Machine-learning estimates, not calculations

| Formula | Method | Remark | Work of separation W_sep [J m⁻²] |
|---|---|---|---|
| NbAs(001) [I41md]/SiO2(100) [I-42d] interface | ML-estimated r2SCAN+rVV10 | this method failed a lab check: work of separation | 2.99 |
| I41/amd YSi2(001) on Cmcm CaAg(111) | ML-estimated r2SCAN+rVV10 | - | 1.83 |
| WC(11-20) [P-6m2]/Th(100) [Fm-3m] interface | ML-estimated r2SCAN+rVV10 | - | 3.73 |
| Cu2GeS3(010) [Cc]/Ca2Ta2O7(110) [Fd-3m] interface | ML-estimated r2SCAN+rVV10 | - | 0.8 |
| Fm-3m Pb(111) on Pnma LaYO3(110) | ML-estimated r2SCAN+rVV10 | this method failed a lab check: work of separation | 0.69 |
| Nb3Au(110) [Pm-3n]/ZrGe2(010) [Cmcm] interface | ML-estimated r2SCAN+rVV10 | - | 3.87 |
| P4/mmm NbRu(101) on Im-3m Li(110) | ML-estimated r2SCAN+rVV10 | - | 2.15 |
| VIr3(111) [Pm-3m]/MoO2(100) [P21/c] interface | ML-estimated r2SCAN+rVV10 | - | 2.88 |